Machine-learning estimates, not calculations

Fm-3m TaC(100) on P6/mmm LaGa2(10-12); ML-r2SCAN+rVV10; interfacial work of separation: 1.77 J/m2
LiPb (11-20) deposited on TiC (100); ML-r2SCAN+rVV10; interfacial work of separation: 1.26 J/m2
K<sub>3</sub>Bi (10-10) deposited on SrMg<sub>2</sub>Sb<sub>2</sub> (0001); ML-r2SCAN+rVV10; interfacial work of separation: 0.47 J/m2
TbHg (100) deposited on LuRh<sub>2</sub> (111); ML-r2SCAN+rVV10; interfacial work of separation: 3.69 J/m2
TaTe<sub>2</sub> (20-1) deposited on Zr<sub>3</sub>O (0001); ML-r2SCAN+rVV10; interfacial work of separation: 1.88 J/m2
K<sub>2</sub>Pt (110) deposited on Ca<sub>2</sub>Al<sub>2</sub>O<sub>5</sub> (010); ML-r2SCAN+rVV10; interfacial work of separation: 1.25 J/m2
NbP (103) deposited on Na<sub>2</sub>S (110); ML-r2SCAN+rVV10 (remark: this method failed a lab check: work of separation); interfacial work of separation: 0.67 J/m2
body-centered cubic W (110) deposited on ThS<sub>2</sub> (100); ML-r2SCAN+rVV10 (remark: this method failed a lab check: work of separation); interfacial work of separation: 2.21 J/m2
K (100) deposited on Y<sub>3</sub>TaO<sub>7</sub> (010); ML-r2SCAN+rVV10 (remark: this method failed a lab check: work of separation); interfacial work of separation: 0.86 J/m2
P-3m1 SrZn2As2(0001) on Cmc21 Si2N2O(110); ML-r2SCAN+rVV10; interfacial work of separation: 1.3 J/m2
Pt<sub>3</sub>Si (10-1) deposited on Zr<sub>5</sub>Te<sub>4</sub> (100); ML-r2SCAN+rVV10; interfacial work of separation: 1.71 J/m2
Ir<sub>3</sub>Ge<sub>7</sub> (100) deposited on Li<sub>3</sub>NbO<sub>4</sub> (100); ML-r2SCAN+rVV10 (remark: this method failed a lab check: work of separation); interfacial work of separation: 0.78 J/m2
Hf (0001) deposited on hexagonal CdSe (10-10); ML-r2SCAN+rVV10 (remark: this method failed a lab check: work of separation); interfacial work of separation: 2.01 J/m2
body-centered cubic W (110) deposited on AlGaN<sub>2</sub> (100) [wurtzite (11-20)]; ML-r2SCAN+rVV10 (remark: this method failed a lab check: work of separation); interfacial work of separation: 3.01 J/m2
LaYO<sub>3</sub> (001) deposited on LaLuO<sub>3</sub> (100); ML-r2SCAN+rVV10; interfacial work of separation: 2.47 J/m2
NbGa<sub>3</sub> (101) deposited on Y<sub>4</sub>C<sub>5</sub> (100); ML-r2SCAN+rVV10; interfacial work of separation: 1.76 J/m2
Bi<sub>2</sub>Te<sub>2</sub>S (0001) deposited on BaMg<sub>2</sub>P<sub>2</sub> (0001); ML-r2SCAN+rVV10; interfacial work of separation: 0.58 J/m2
Nb<sub>3</sub>Ge (110) deposited on Nb (100); ML-r2SCAN+rVV10; interfacial work of separation: 4.54 J/m2
monoclinic Al<sub>2</sub>O<sub>3</sub> (100) deposited on InGaN<sub>2</sub> (100) [wurtzite (11-20)]; ML-r2SCAN+rVV10; interfacial work of separation: 0.76 J/m2
Ta<sub>3</sub>Al<sub>2</sub>C (100) deposited on HfC (100); ML-r2SCAN+rVV10; interfacial work of separation: 3.05 J/m2
InAs (110) deposited on cubic GaN (100); ML-r2SCAN+rVV10; interfacial work of separation: 2.14 J/m2
LaMg (100) deposited on RhTe (10-11); ML-r2SCAN+rVV10; interfacial work of separation: 3.48 J/m2
cubic La (111) deposited on ThRh<sub>3</sub> (111); ML-r2SCAN+rVV10; interfacial work of separation: 3.24 J/m2
Ni<sub>3</sub>Ge (110) deposited on Cu (111); ML-r2SCAN+rVV10; interfacial work of separation: 3.69 J/m2
Sc<sub>2</sub>C (0001) deposited on LuRh<sub>2</sub> (111); ML-r2SCAN+rVV10; interfacial work of separation: 3.81 J/m2
P63/mmc TiSe(10-10) on Pm-3m ScAl3(110); ML-r2SCAN+rVV10; interfacial work of separation: 1.29 J/m2
Fm-3m RbCl(110) on Cmc21 Sr2Nb2O7(010); ML-r2SCAN+rVV10; interfacial work of separation: 0.49 J/m2
ThOTe (001) deposited on LaSeF (10-10); ML-r2SCAN+rVV10; interfacial work of separation: 0.65 J/m2
PdCoO<sub>2</sub> (0001) deposited on rhombohedral InSe (0001); ML-r2SCAN+rVV10 (remark: this method failed a lab check: work of separation); interfacial work of separation: 1.78 J/m2
Ni(001) on ReO3(110) (rhenium trioxide structure); ML-r2SCAN+rVV10 (remark: this method has passed no lab check, and failed one on pairs that react); interfacial work of separation: 1.38 J/m2
MoP (10-11) deposited on WSi<sub>2</sub> (101); ML-r2SCAN+rVV10; interfacial work of separation: 3.84 J/m2
Fm-3m ZrC(100) on P42/mnm GeO2(100); ML-r2SCAN+rVV10 (remark: this method failed a lab check: work of separation); interfacial work of separation: 1.14 J/m2